Within ML-r²SCAN with HSE06 band edges, NbB on 4H-SiC(000-1) (remark: this method failed a lab check) is found to have an n-type barrier height of 1.56 eV.

Within ML-r2SCAN meta-GGA, the HoCuB<sub>4</sub>Os<sub>4</sub>(103) surface (I4mm) is found to have an E<sub>vac</sub> − E<sub>F</sub> of 4.60 eV.

the Al<sub>2</sub>Mo<sub>3</sub>N<sub>6</sub>(010) surface (Cm) was studied in ML-r2SCAN meta-GGA, where its surface energy per unit area equals 2.96 J/m^2.

The (0001) surface of SnTa2S6 (P-31m) was studied in ML-r2SCAN meta-GGA, where its VBM depth below vacuum equals 5.38 eV.

La in Ni at 600 K was studied in ML-r2SCAN meta-GGA, where its grain boundary segregation free energy equals -2.20 eV.

Within ML-r2SCAN meta-GGA, La<sub>3</sub>Zn (Pnma) is found to have an estimated energy band gap of 0.00 eV.

Within ML-DD-RSH-CAM, an O substitutional on N (ON) in tungsten dinitride (WN<sub>2</sub>) (Fd-3m) (remark: further charges may be stable) is found to have a (0/+1) donor level above the valence band of 1.82 eV.

Within an ML model of the study of adsorption in HSE06+D4 (starting from r²SCAN's structures), the (110) face of HoNi2Cu2Al (Cmmm) is found to have a HSE06-D4 adsorption energy of CO of -2.21 eV.

Within ML-r2SCAN meta-GGA, the ordered Cd<sub>0.5</sub>Zn<sub>0.5</sub>O(010) surface (Pna2<sub>1</sub>) (from the bulk band edges) is found to have a VBM depth below vacuum of 5.95 eV.

Within ML-r²SCAN with HSE06 band edges, Mo on Be's site in BeO (P42/mnm) (remark: further charges may be stable) is found to have a (0/+1) donor level above the valence band of 5.24 eV.

An O vacancy (VO) in HfMoO<sub>5</sub> (P4/nmm) was studied in ML-r²SCAN with HSE06 band edges (remark: further charges may be stable), where its (0/+1) donor level above the valence band equals 3.43 eV.

Within ML-HSE06 + spin-orbit coupling, the In<sub>0.75</sub>Ga<sub>0.25</sub>As<sub>0.5</sub>Sb<sub>0.5</sub>/In<sub>0.1875</sub>Al<sub>0.8125</sub>As<sub>0.3125</sub>Sb<sub>0.6875</sub> heterojunction, pseudomorphic on GaSb(001) (remark: this method failed a lab check) is found to have a CBO (In<sub>0.1875</sub>Al<sub>0.8125</sub>As<sub>0.3125</sub>Sb<sub>0.6875</sub> relative to In<sub>0.75</sub>Ga<sub>0.25</sub>As<sub>0.5</sub>Sb<sub>0.5</sub>) of 1.01 eV.